formula; symmetry; system; functional; remark; result
AlTe12RuRh4(001) surface; Pbca; -; ML-r²SCAN; -; surface energy 0.6 J/m²
Mg2CuNSe; P4/mmm; -; ML-HSE06; -; predicted band gap 0.8 eV
hexagonal Ni3N(0001)/tetragonal AlInAs2(100) [zincblende (110)] contact; -; -; ML-r²SCAN+rVV10 with HSE06 band edges; this method failed a lab check; electron barrier 0.4 eV
GaAsSe; Pbam; -; ML-r²SCAN+rVV10; -; bulk modulus 24 GPa
Mg3Zr3Ti4Be4N14; P1; -; ML-r²SCAN; -; formation energy -1.5 eV per atom
amorphous 52ZrO2–35HfO2–13La2O3 (mol%); -; -; ML-r²SCAN; a learned potential made the glass; static dielectric constant 23
Lu3Ta electrode on amorphous Al2O3; -; -; ML-r²SCAN; "a learned potential made the glass; this method failed a lab check"; effective work function 3.4 eV
SiSeS; P2_1/c; Sb substituting for Si, growth conditions most conducive to defect formation; ML-r²SCAN+rVV10 with HSE06 band edges; further charges may be stable; formation energy with Fermi level in mid gap 1.3 eV
Li4Ce2Mn3BO11; C2; for T = 300 K; ML-r²SCAN+U; -; isotopically pure lattice thermal conductivity 2.5 W/(m K)
AlSb(100) surface; F-43m; -; ML-r²SCAN; -; ionization potential 5.1 eV
Sc2Sn2O7; Fd-3m; Mg substituting for Sc; an ML model of the study of a defect (r²SCAN, against HSE06's band edges, with one trapped carrier's self-interaction removed); further charges may be stable; defect's formation energy in mid-gap, under the growth that favours it 0.1 eV
AuSb2 on ZnS(001); -; -; ML-r²SCAN; -; interface energy 0.9 J/m²
CaZrWN4; P2_1/c; -; ML-r²SCAN; -; formation energy -1.3 eV per atom
Ir(111)/anti-CdI2-type Ta2C(0001) interface; -; -; ML-r²SCAN+rVV10; this method failed a lab check; work of separation 6.5 J/m²
Fe4Ba(10-5) surface; Pm; -; ML-r²SCAN; -; work function 2.6 eV
SnGeSe4; P-42c; -; ML-r²SCAN+rVV10; without LO-TO splitting; highest zone-center phonon frequency 302 cm⁻¹
BaNi3Mo2P6O25; P2_1/c; -; ML-r²SCAN+U and HSE06; -; static dielectric constant 8
amorphous Al0.6Ca0.4O0.95N0.24 deposited on 4H-SiC; -; -; ML-r²SCAN with hybrid band edges; "a learned potential made the glass; this method failed a lab check"; electron barrier 0.3 eV
Al2PdPtIn; P3m1; -; ML-r²SCAN+rVV10; -; formation energy -0.8 eV per atom
amorphous Hf0.81Zr0.19O0.669N0.887; -; -; ML-r²SCAN+rVV10; a learned potential made the glass; density 9.3 g/cm³
CaCdBi2; I4/mmm; one bismuth and one cadmium atom with their lattice sites swapped, charge: 0; ML-r²SCAN+rVV10; -; energy to exchange two nearby atoms 1.7 eV
cubic SrTiO3(100) on a tetragonal AuI(001) substrate; -; -; ML-r²SCAN+rVV10; this method failed a lab check; work of separation 0.3 J/m²
MgIrO3(011) surface; Pnma; -; ML-r²SCAN; -; work function 5.3 eV
Co3Sb2O6; C2; -; ML-G0W0 with spin-orbit coupling; -; predicted band gap 1.8 eV